compound	space group	functional	formation energy E_f calculated with spin–orbit coupling (SOC) [eV/atom]
YCuTeO	Pbca	ML-r²SCAN	-2.0
Hf4NbAg3	#139	ML-r²SCAN	0.0
Ca3MgGa3Ru3	#139	ML-r²SCAN	-0.3
Cd3SbBr3	#221	ML-r2SCAN+rVV10	-0.7
La2Ni4InBi3	#115	ML-r²SCAN	-0.4
Sr3CrSe5	#143	ML-r²SCAN	-1.7
TlCaSBr	R3m	ML-r2SCAN+rVV10	-1.6
Sr8Rh2P	C2/m	ML-r²SCAN	-0.3
Y11CrW12O48	#10	ML-r2SCAN+U	-3.0
Si6TaIr5	#71	ML-r²SCAN	-0.5
NaHoW2O8	#13	ML-r²SCAN	-2.8
ordered In0.5Ga0.5Sb	#12	ML-r2SCAN+rVV10	-0.1